Q: What does ML-DFT-r2SCAN give for the (102) surface of SrCuSF (P4/nmm)?
A: The ionization potential is 3.25 eV.

Q: What does ML-DFT-r2SCAN give for the (110) surface of Li3TaO4 (C2/c)?
A: The ionization potential is 6.15 eV.

Q: What does ML-r²SCAN+rVV10 give for the ordered In$_{2}$Se$_{0.5}$S$_{2.5}$(021) surface (Pmmn, No. 59)?
A: The ionization potential is 6.40 eV.

Task: estimate the ML-DFT-r2SCAN result for the Hg$_{2}$MgSe$_{3}$(100) surface (Cmc2$_{1}$, No. 36).
Answer: ionization potential 6.03 eV

Q: What does ML-r²SCAN+U+rVV10 give for the (321) surface of CaCu2F8 (I422)?
A: The ionization potential is 9.28 eV.

Task: estimate the ML-DFT-r2SCAN result for the (201) surface of Cd2As7I (P213).
Answer: ionization potential 5.22 eV

Q: What does ML-DFT-r2SCAN give for the CuGe$_{4}$KNaO$_{10}$(01-1) surface (P-1, No. 2)?
A: The ionization potential is 5.79 eV.

Task: estimate the ML-r²SCAN+U result for the (01-1) surface of Mg11Fe3NiO15 (P-1).
Answer: ionization potential 3.41 eV

Q: What does ML-DFT-r2SCAN give for the (001) surface of Ge4SeS3 (P-1)?
A: The ionization potential is 5.10 eV.

Task: estimate the ML-r²SCAN+rVV10 result for the Bi$_{2}$Ca$_{6}$GeP$_{6}$Sr$_{4}$(510) surface (C2/c, No. 15).
Answer: ionization potential 3.41 eV

Q: What does ML-DFT-r2SCAN give for the O$_{7}$RbTa$_{2}$Y(001) surface (P4/mmm, No. 123)?
A: The ionization potential is 4.69 eV.

Q: What does ML-DFT-r2SCAN give for the (0001) facet of KBaPO$_{4}$ (potassium barium phosphate) (R-3, No. 148)?
A: The ionization potential is 4.44 eV.